These calculated values have been blurred a little, so none is exact

1. α-Al2O3, Ca_Al-V_Al pair: approximate HSE06 (remark: Ca_Al–v_Al can rearrange into a lower defect) -2/-3 charge-state transition energy above the VBM 2.24 eV